Within ML-HSE06, La2Al2S3 (C2/m) is found to have a predicted band gap of 0.0 eV.
Within ML-DD-RSH-CAM with spin-orbit coupling, GaNi2Ti2Sb (P21) is found to have a predicted band gap of 0.6 eV.
Within ML-HSE06, Zn4SiGeO8 (R-3) is found to have a predicted band gap of 4.2 eV.
Within ML-HSE06, PaLa6O6 (R-3) is found to have a predicted band gap of 0.0 eV.
BiRu4Sr2As3 (P-4m2) was studied in ML-HSE06, where its predicted band gap equals 0.0 eV.
Within ML-HSE06, GaFe7MnZn3S16 (C2) is found to have a predicted band gap of 1.8 eV.
PbN2S2 (P212121) was studied in ML-GW (G0W0 from r²SCAN), where its predicted band gap equals 2.7 eV.
PdCu2SrO4 (Ama2) was studied in ML-HSE06, where its predicted band gap equals 2.3 eV.
Sr2BaH12N6 (Pmn21) was studied in ML-GW (G0W0 from r²SCAN), where its predicted band gap equals 5.3 eV.
C13H16N2O4 (P-1) was studied in ML-HSE06, where its predicted band gap equals 3.6 eV.
Au3Bi2Cu3Rb4Cs4 (P21) was studied in ML-G0W0 with spin-orbit coupling, where its predicted band gap equals 1.4 eV.
Cd3ZnTe4 (P-43m) was studied in ML-G0W0 with spin-orbit coupling, where its predicted band gap equals 1.7 eV.
Within ML-HSE06, TiBaF6 (R-3) is found to have a predicted band gap of 7.0 eV.
VZnCa2O6 (I4/m) was studied in ML-HSE06, where its predicted band gap equals 0.0 eV.
La2CaGe6ON10 (P4bm) was studied in ML-HSE06, where its predicted band gap equals 4.1 eV.
Mn2ClBr3 (P213) was studied in ML-HSE06, where its predicted band gap equals 4.5 eV.